Machine-learning estimates

Q: What does ML-r²SCAN give for Fe<sub>3</sub>Ni<sub>2</sub>Pd in Fd-3m?
A: The resistivity at 300 K is 5 μΩ cm.

Task: estimate the ML-PBEsol + SOC result for NiPt6Cu in P4/mmm.
Answer: resistivity at 300 K 17 μΩ cm

Task: estimate the ML-r²SCAN result for ScPdC in Imma.
Answer: resistivity at 300 K 28 μΩ cm

Q: What does ML-GGA-PBEsol give for Hf<sub>6</sub>F in R-3?
A: The resistivity at 300 K is 66 μΩ cm.

Task: estimate the ML-GGA-PBEsol result for FeMoC2 in R-3m.
Answer: resistivity at 300 K 40 μΩ cm

Task: estimate the ML-r²SCAN result for Y<sub>7</sub>Co<sub>2</sub>B<sub>7</sub> in P-3m1.
Answer: resistivity at 300 K 67 μΩ cm

Task: estimate the ML-PBEsol + SOC result for HfRhIrCo in F-43m.
Answer: resistivity at 300 K 27 μΩ cm

Q: What does ML-r²SCAN give for Ni<sub>4</sub>Be<sub>5</sub>Si<sub>2</sub> in P-3m1?
A: The resistivity at 300 K is 9 μΩ cm.